At the ML-hybrid DFT (HSE06) level, BeP2O6 (P21/c) shows an estimated band-gap energy of 8.34 eV.
At the ML-hybrid DFT (HSE06) level, As10N3 (R-3m) shows an estimated band-gap energy of 0.00 eV.
According to ML-DD-r²SCANH with spin-orbit coupling, CdZnBe2Si4P8 (P-1) has an estimated band-gap energy of 2.02 eV.
At the ML-hybrid DFT (HSE06) level, YSrRb3SeS5 (P-1) shows an estimated band-gap energy of 2.33 eV.
According to ML-hybrid DFT (HSE06), YZrAsO6 (Pban) has an estimated band-gap energy of 4.96 eV.
According to ML-hybrid DFT (HSE06), Bi8H18Cl2N2O2V (P-1) has an estimated band-gap energy of 1.11 eV.
At the ML-hybrid DFT (HSE06) level, Sr5SiSb2 (C2/m) shows an estimated band-gap energy of 0.52 eV.
According to ML-GW (G0W0@r²SCAN), Si10Ag3Sn2Bi2Au (I4132) has an estimated band-gap energy of 0.58 eV.
According to ML-hybrid DFT (HSE06), Lu2AsPbO6 (C2) has an estimated band-gap energy of 3.20 eV.
At the ML-hybrid DFT (HSE06) level, Ag10Cu6Tl6Mn2Pu3Te24 (C2/m) shows an estimated band-gap energy of 0.00 eV.
At the ML-hybrid DFT (HSE06) level, Cr5B2P (I4/mcm) shows an estimated band-gap energy of 0.00 eV.
At the ML-hybrid DFT (HSE06) level, CrNdCaO4F3 (Cc) (remark: 4f levels left out) shows an estimated band-gap energy of 4.23 eV.
According to ML-hybrid DFT (HSE06), lanthanum(III) oxide (La2O3) (Pnma) has an estimated band-gap energy of 4.11 eV.
At the ML-hybrid DFT (HSE06) level, RhB3O6 (Ibam) shows an estimated band-gap energy of 3.25 eV.
At the ML-hybrid DFT (HSE06) level, Na3TeN3O8 (P4/mmm) shows an estimated band-gap energy of 3.87 eV.
At the ML-hybrid DFT (HSE06) level, tantalum tetraiodide (TaI4) (Cmc21) shows an estimated band-gap energy of 1.22 eV.
According to ML-hybrid DFT (HSE06), Sc4As3Se (I4/mmm) has an estimated band-gap energy of 0.00 eV.
According to ML-hybrid DFT (HSE06), MgBe2Sb4Se9 (P63) has an estimated band-gap energy of 1.79 eV.
At the ML-hybrid DFT (HSE06) level, SrHfB2O6 (R-3) shows an estimated band-gap energy of 6.97 eV.
At the ML-GW (G0W0@r²SCAN) level, rubidium hexafluoroantimonate (RbSbF6) (Cmme) shows an estimated band-gap energy of 10.39 eV.
According to ML-hybrid DFT (HSE06), SrIn3Bi2 (C2/m) has an estimated band-gap energy of 0.00 eV.
According to ML-hybrid DFT (HSE06), Cu2FeV3Sb6O24 (P1) has an estimated band-gap energy of 1.19 eV.
At the ML-hybrid DFT (HSE06) level, Bi15FeAc8Cs24O48 (P3m1) shows an estimated band-gap energy of 3.28 eV.
According to ML-GW (G0W0@r²SCAN), RuU3Cs2O12 (R-3m) has an estimated band-gap energy of 1.47 eV.